Q: What does ML-DFT-r2SCAN give for triclinic MnZn₅ intermetallic in P1?
A: The predicted electronic band gap is 0.00 eV.

Task: estimate the ML-DFT-r2SCAN result for tetragonal calcium scandium oxide Ca₃Sc₂O₆ in I4/mmm.
Answer: ε_∞ 3.84

Task: estimate the ML-HSE06+SOC result for the GaAs₀.₃₁₂₅Sb₀.₆₈₇₅–In₀.₁₂₅Al₀.₃₁₂₅Ga₀.₅₆₂₅As₀.₅₆₂₅Sb₀.₄₃₇₅ heterointerface on a (001) InP substrate (remark: this method failed a lab check).
Answer: VBO (first layer relative to the second layer) 0.35 eV

Task: estimate the ML-DFT-PBEsol result for cubic chromium oxide CrO₃ in Pm-3m.
Answer: electrical resistivity at 300 K 26.5 μΩ-cm

Q: What does ML-r²SCAN+rVV10 with HSE06 band edges give for tetragonal GeO₂ (101) contacted by tetragonal YSi₂ (103), fit 2 (remark: this method failed a lab check)?
A: The n-SBH is 0.34 eV.

Task: estimate the ML-r²SCAN+rVV10 result for rhombohedral BaTiO₃ (11-20) on SrMg₂As₂ (0001), fit 2 (remark: this method failed a lab check).
Answer: work of separation (WoS) 0.89 J/m²

Q: What does ML-DFT-HSE06 give for the (100) surface of BaS3 in P-421m (from the bulk band edges)?
A: The ionization energy is 6.00 eV.

Task: estimate the ML-HSE06+SOC result for the GaAs₀.₆₂₅Sb₀.₃₇₅–Si heterointerface on a (001) InP substrate (remark: this method failed a lab check).
Answer: CBO (second layer relative to the first layer) -0.51 eV

Task: estimate the ML-DFT-r2SCAN result for BaInSn in Imm2.
Answer: predicted electronic band gap 0.00 eV

Task: estimate the ML-DD-RSH-CAM result for interstitial H in orthorhombic yttrium fluoride YF₃ in Pnma (remark: further charges may be stable).
Answer: transition level ε(+/0) measured from the VBM 8.21 eV

Task: estimate the ML-DD-RSH-CAM result for interstitial H in tetragonal lithium uranium oxide Li₄UO₅ in I4/m (remark: further charges may be stable).
Answer: transition level ε(+/0) measured from the VBM 3.00 eV

Q: What does ML-r²SCAN+rVV10 give for 2L-VInTe₄ (remark: this method failed a lab check)?
A: The reversible work of separation per unit interface area is 0.324 J/m².